{"formula": "MgZr4Te8", "sg": "C2/m", "xc": "ML-r2SCAN+rVV10", "ħω_p [eV]": 2.64}
{"formula": "Cmcm ZrSi2(010) on Fd-3m MgGa2O4(111), fit 3", "xc": "ML-r2SCAN+rVV10 with HSE06 band edges", "remark": "this method failed a lab check", "φBn [eV]": 0.53}
{"formula": "Zn5Si3", "sg": "R-3m", "case": "(10-14) face", "xc": "ML-r²SCAN", "work function φ [eV]": 4.37}
{"formula": "ZnTi(GaO3)2", "sg": "R-3", "xc": "ML-r2SCAN+rVV10", "modulus of rigidity [GPa]": 74}
{"formula": "a-B0.5Hf0.5O1.07N0.46/Si3Ge", "xc": "ML-r2SCAN with hybrid band edges", "remark": "a learned potential made the glass; this method failed a lab check", "conduction band lineup (B0.5Hf0.5O1.07N0.46 measured from Si3Ge) [eV]": 1.82}
{"formula": "amorphous As26S12Se50Te12", "xc": "ML-r2SCAN+D3", "remark": "a learned potential made the glass", "energy of formation (E_form) [eV per atom]": 0.02}
{"formula": "bilayer of Pt2AsS2", "xc": "ML-r2SCAN+rVV10", "remark": "this method failed a lab check", "interlayer separation energy [J/m^2]": 0.474}
{"formula": "Ra3Cr2S6", "sg": "R-3c", "case": "(10-10) face, from the bulk band edges", "xc": "ML-HSE", "valence band maximum below the vacuum level [eV]": 4.13}
{"formula": "Ba3Nb2O9", "sg": "P1", "xc": "ML-HSE", "estimated band gap [eV]": 4.56}
{"formula": "SrRu2O4", "sg": "I41/amd", "case": "Ru_Sr", "xc": "ML-HSE", "remark": "further charges may be stable", "(+1/0) CTL above the VBM [eV]": 0.47}
{"formula": "BiPdSbO6", "sg": "P312", "case": "at T = 300 K", "xc": "ML-r²SCAN", "lattice contribution to thermal conductivity in the isotopically pure limit [W m-1 K-1]": 7.0}
{"formula": "film of crystalline BaCo on a-Al2O3", "xc": "ML-r²SCAN", "remark": "a learned potential made the glass", "unrelaxed interfacial separation energy per unit area [J/m^2]": 2.21}
{"formula": "CoSi2(111)/1L α-In2Se3 (octahedral In down) contact", "xc": "ML-r2SCAN+rVV10 with HSE06 band edges", "remark": "this method failed a lab check", "φBn [eV]": -0.38}
{"formula": "amorphous SiO2/HfO2 with an oxide layer of 50% Gd and 50% Mg", "xc": "ML-r²SCAN", "remark": "a learned potential made the glass; this method failed a lab check; the HfO2 is largely crystalline", "threshold voltage shift [V]": -0.408}
{"formula": "Si0.1875Ge0.8125/Hg0.3125Zn0.6875S on Ge(001)", "xc": "ML-HSE06 + spin-orbit coupling", "remark": "this method failed a lab check", "valence band lineup (Si0.1875Ge0.8125 measured from Hg0.3125Zn0.6875S) [eV]": 1.42}
{"formula": "Au2VO2(RbO4)", "sg": "I-4", "case": "Vac_Rb", "xc": "ML-HSE", "remark": "further charges may be stable", "(+1/0) CTL above the VBM [eV]": 0.21}